Surrogate-model predictions

1. diamond cubic Si in Fd-3m, Pd on Si's site next to interstitial O: ML-predicted DFT-HSE06 complex binding energy for Pd(Si)^{-1} + O(i)^{0} -> (Pd(Si)–O(i))^{-1} (energy cost of separating the pair) 0.48 eV
2. alpha-quartz silicon(IV) oxide, Sr(Si)–Be(i) pair: ML-estimated DFT-HSE06 complex binding energy for neutral defects (energy cost of separating the pair) 8.5 eV
3. HfZrO4 in Pc, Se on O's site next to Si on Hf's site, an ordered alloy: estimated DFT-HSE06 complex binding energy for Se(O)^{+6} + Si(Hf)^{+1} + h⁺ -> (Se(O)–Si(Hf))^{+8} (energy cost of separating the pair) 2.74 eV
4. 2H-MoS2 in P63/mmc, Te on S's site next to W on Mo's site: ML-DFT-HSE06 complex binding energy for Fermi level at the conduction band minimum (energy cost of separating the pair) -0.04 eV
5. wurtzite gallium mononitride in P6_3mc, C(Ga)–Cr(i) pair: estimated DFT-HSE06 complex binding energy for C(Ga)^{+1} + Cr(i)^{+2} -> (C(Ga)–Cr(i))^{+3} (energy cost of separating the pair) 0.87 eV
6. β-gallium sesquioxide in C2/m, S(O)–Si(O) pair: ML-DFT-HSE06 complex binding energy for Fermi level at the conduction band minimum (energy cost of separating the pair) 0.22 eV
7. α-aluminum(III) oxide, As(Al)–Ca(Al) pair: ML-estimated DFT-HSE06 complex binding energy for As(Al)^{-2} + Ca(Al)^{-1} -> (As(Al)–Ca(Al))^{-3} (energy cost of separating the pair) -0.49 eV
8. 4H-carborundum, Cl(C)–O(C) pair: ML-DFT-HSE06 complex binding energy for Cl(C)^{+1} + O(C)^{+1} -> (Cl(C)–O(C))^{+2} (energy cost of separating the pair) 1.03 eV
9. rhombohedral LaAlO3 in R-3c, Mg on Al's site next to Si on La's site: ML-DFT-HSE06 complex binding energy for Fermi level in the middle of the gap (energy cost of separating the pair) 0.55 eV
10. beta-trisilicon tetranitride, Mg(Si)–Li(i) pair: ML-estimated DFT-HSE06 complex binding energy for Mg(Si)^{0} + Li(i)^{+1} -> (Mg(Si)–Li(i))^{+1} (energy cost of separating the pair) 0.54 eV
11. hafnium(IV) silicate in I4_1/amd, As(Si)–Sc(Si) pair: ML-DFT-HSE06 complex binding energy for As(Si)^{+1} + Sc(Si)^{+1} -> (As(Si)–Sc(Si))^{+2} (energy cost of separating the pair) -0.09 eV
12. hexagonal boron nitride, Sb(B)–Si(B) pair: surrogate DFT-HSE06 complex binding energy for Sb(B)^{+1} + Si(B)^{+1} -> (Sb(B)–Si(B))^{+2} (energy cost of separating the pair) -0.56 eV